Machine-learning estimates, not calculations

ferroelectric orthorhombic ZrO₂(100) with a ScB₂(112̄0) overlayer / surrogate r2SCAN+rVV10 (remark: this method failed a lab check: work of separation) / separation work 1.99 J/m2
SiO₂(100) (I4̄2d) with a Ti₂O(101̄0) overlayer / surrogate r2SCAN+rVV10 (remark: this method failed a lab check: work of separation) / separation work 3.19 J/m2
Pd(111) with a TaP(001) overlayer / surrogate r2SCAN+rVV10 / separation work 5.67 J/m2
R-3c LaCuO3(11-20) on Pm-3m PbTiO3(110) / surrogate r2SCAN+rVV10 (remark: this method failed a lab check: work of separation) / separation work 2.85 J/m2